# Machine-learning estimates

PbCdTeO6 [P-31c, No. 163], (0001) surface plane | ML-r2SCAN+rVV10 | ionization energy 7.68 eV
VRhBe4 [F-43m] | ML-r²SCAN | energy of formation -0.47 eV/atom
Zn4Ga4Al3 [P-1] | ML-r²SCAN | energy of formation 0.09 eV/atom
AlB2-type YSi2(10-10)/Sr4Sb2O(001) (I4/mmm) | ML-r2SCAN+rVV10 (remark: this method failed a lab check) | work of separation 0.79 J/m²
two-layer CuC2S2O6F6 slab | ML-r2SCAN+rVV10 (remark: this method failed a lab check) | work of separation 0.162 J/m²
Ba2NiThO6 [Pbcn] | ML-r2SCAN+rVV10 | bulk modulus 128 GPa
Ca4Ga2O [I41/amd, No. 141], V_{Ga}⁰, Ga-rich regime | ML-r²SCAN | defect formation energy 2.22 eV
amorphous Ti49Zr40Bi11 oxide | ML-r²SCAN (remark: a learned potential made the glass) | static dielectric constant 27.4
Ba2Si6Ni9 [Cmmm] | ML-r²SCAN | plasma frequency 3.47 eV
wurtzite-stannite Cu2CdSiS4, Er_{Cd}, at the chemical potential limit most favorable to the defect | ML-r2SCAN with HSE06 band edges (remark: further charges may be stable) | formation energy with Fermi level in mid gap 1.33 eV
a-Ge0.36Se0.33Te0.17Sb0.14 | ML-r2SCAN+rVV10 (remark: a learned potential made the glass) | Young's modulus 26.6 GPa
Pr2Te4O11 [C2/c, No. 15] | ML-PBE0 | static permittivity 19.9
CoNi2AlSi5 [C2/c, No. 15], (13-3) surface plane | ML-RPBE | adsorption energy of H by RPBE -0.33 eV
tetragonal CuGaS2(110)/hexagonal MoTe2(0001) heterojunction, lattice match 2 | ML-r2SCAN+rVV10 with HSE06 band edges | valence offset (film less substrate) -0.69 eV
sodium metaniobate [Pmn21, No. 31] | ML-HSE | electronic permittivity 4.45
C10H6CaN4O4 [I41/amd, No. 141] | ML-r2SCAN+rVV10 | estimated band gap 3.54 eV